{"compound": "La2SbSn2", "space_group": "C2/m", "method": "ML-r2SCAN meta-GGA", "imaginary part of the dielectric function at 633 nm": 18.5}
{"compound": "CaYAu6", "space_group": "C2/m", "method": "ML-r2SCAN meta-GGA", "imaginary part of the dielectric function at 633 nm": 9.4}
{"compound": "Sc3MnC4", "space_group": "Immm", "method": "ML-r2SCAN meta-GGA", "imaginary part of the dielectric function at 633 nm": 14.0}
{"compound": "Bi2Pd5Hf", "space_group": "I4/mmm", "method": "ML-r2SCAN meta-GGA", "imaginary part of the dielectric function at 633 nm": 27.1}
{"compound": "Pt5Ru6V", "space_group": "Immm", "method": "ML-r2SCAN meta-GGA", "imaginary part of the dielectric function at 633 nm": 39.2}
{"compound": "RhNi6Cu7Se16S4", "space_group": "Pm", "method": "ML-r2SCAN meta-GGA", "imaginary part of the dielectric function at 633 nm": 15.2}
{"compound": "Pd5Si", "space_group": "Cmmm", "method": "ML-r2SCAN meta-GGA", "imaginary part of the dielectric function at 633 nm": 20.8}
{"compound": "RuTa3Ti2", "space_group": "P63/mmc", "method": "ML-r2SCAN meta-GGA", "imaginary part of the dielectric function at 633 nm": 28.8}
{"compound": "CuPbCaAs2", "space_group": "I-4m2", "method": "ML-r2SCAN meta-GGA", "imaginary part of the dielectric function at 633 nm": 13.1}
{"compound": "AgSc2Ge4", "space_group": "I4/mmm", "method": "ML-r2SCAN meta-GGA", "imaginary part of the dielectric function at 633 nm": 21.5}
{"compound": "GaZrHf2F", "space_group": "Cmcm", "method": "ML-r2SCAN meta-GGA", "imaginary part of the dielectric function at 633 nm": 18.6}
{"compound": "AuAg4Pd4", "space_group": "I4/mmm", "method": "ML-r2SCAN meta-GGA", "imaginary part of the dielectric function at 633 nm": 15.0}
{"compound": "TiSc5O6", "space_group": "C2/m", "method": "ML-r2SCAN meta-GGA", "imaginary part of the dielectric function at 633 nm": 6.4}
{"compound": "Ta3NaN4", "space_group": "P-3m1", "method": "ML-r2SCAN meta-GGA", "imaginary part of the dielectric function at 633 nm": 14.5}
{"compound": "ordered Zr0.5Hf0.5Rh3", "space_group": "P3m1", "method": "ML-r2SCAN meta-GGA", "imaginary part of the dielectric function at 633 nm": 24.3}
{"compound": "CoY6Te5", "space_group": "C2/m", "method": "ML-r²SCAN+rVV10", "imaginary part of the dielectric function at 633 nm": 6.2}